Surrogate-model predictions for real and hypothetical materials (not first-principles results):

Rh(110)/single-layer α-In$_2$Se$_3$ (tetrahedral In down) junction by ML-r2SCAN+rVV10 with HSE06 band edges (remark: this method failed a lab check) => barrier height Φ$_{Bn}$ 0.3 eV
TiC(100)/single-layer PtS$_2$ junction by ML-r2SCAN+rVV10 with HSE06 band edges (remark: this method failed a lab check) => barrier height Φ$_{Bn}$ 0.7 eV
PdBi$_2$/single-layer PdSe$_2$ junction by ML-r2SCAN+rVV10 with HSE06 band edges (remark: this method failed a lab check) => barrier height Φ$_{Bn}$ 0.6 eV
As(0001)/single-layer BiOI junction by ML-r2SCAN+rVV10 with HSE06 band edges (remark: this method failed a lab check) => barrier height Φ$_{Bn}$ -0.2 eV
monolayer GaTe on Ga(010) by ML-r2SCAN+rVV10 with HSE06 band edges (remark: this method failed a lab check) => barrier height Φ$_{Bn}$ 0.7 eV
monolayer MoSe2 on In(101) by ML-r2SCAN+rVV10 with HSE06 band edges (remark: this method failed a lab check) => barrier height Φ$_{Bn}$ 0.4 eV
Re(10$\bar{1}$0)/single-layer ZrSe$_2$ junction by ML-r2SCAN+rVV10 with HSE06 band edges (remark: this method failed a lab check) => barrier height Φ$_{Bn}$ 0.4 eV
Pt(111)/single-layer SnSe junction by ML-r2SCAN+rVV10 with HSE06 band edges (remark: this method failed a lab check) => barrier height Φ$_{Bn}$ 0.9 eV